A machine-learned model estimated all of the following values to approximate the stated functional; they are not calculations or measurements. Some random noise has been added.

Method: ML-r²SCAN; property: segregation energy (final minus initial energy as the dopant leaves the semiconductor interior for the best interface site); structure: the PtSn₄ (relaxed from COD 1522862)/Si (110) interface with an extra W atom between lattice sites (remark: an idealized interface); value: -1.90 eV.
Within ML-r²SCAN, the work of adhesion (energy per area to part the interface into relaxed surfaces, leaving the impurity where the energy is lower) for Nb (110) on polar orthorhombic hafnia-type ZrO₂ (100) with 3.9e14 P atoms per square centimetre where the two meet (remark: not checked against measurements) comes to about 1.8 J/m².
If you need the complex binding energy for neutral defects (positive if bound) for a ruthenium dopant on a titanium site adjacent to a hydrogen dopant on an oxygen site in tetragonal STO (I4/mcm), ML-HSE gives 0.94 eV.
Estimated interface segregation energy (lowest-energy interface site minus semiconductor bulk site) for the La/Ge (111) interface with an interstitial Pt atom (remark: an idealized interface) (ML-r²SCAN): -3.6 eV.
